Approximate values from a learned model for materials that may not exist:

With ML-r²SCAN+rVV10, we obtain for a Pd7Se2(001) [P21/c]/AgAlO2(10-10) [P63/mmc] junction (remark: this method failed a lab check) a separation work of 1.15 J/m². Calculations on a Ti5Si4(001) [P41212]/HgCdTe2(100) [P-4m2] [zincblende (110)] junction with ML-r²SCAN+rVV10 (remark: this method failed a lab check) yield a separation work of 1.74 J/m². With ML-r²SCAN+rVV10, we obtain for a SiO2(100) [P41212]/XeF4(10-2) [P21/c] junction (remark: this method failed a lab check) a separation work of 2.24 J/m². Calculations on Fd-3m Ge(100) on Fm-3m CaO(100) with ML-r²SCAN+rVV10 (remark: this method failed a lab check) yield a separation work of 0.81 J/m². Calculations on an Ag3Sn(001) [Pmmn]/Sc2S3(001) [Fddd] junction with ML-r²SCAN+rVV10 (remark: this method failed a lab check) yield a separation work of 0.70 J/m². With ML-r²SCAN+rVV10, we obtain for Pm-3m TiIr3(100) on Fm-3m NbN(100) (remark: this method failed a lab check) a separation work of 3.73 J/m². With ML-r²SCAN+rVV10, we obtain for Fm-3m K2PdCl6(111) on Fd-3m Ge(110), fit 2 (remark: this method failed a lab check) a separation work of 0.92 J/m². With ML-r²SCAN+rVV10, we obtain for a ZrW2(100) [Fd-3m]/NdHg(110) [Pm-3m] junction (remark: this method failed a lab check) a separation work of 3.13 J/m².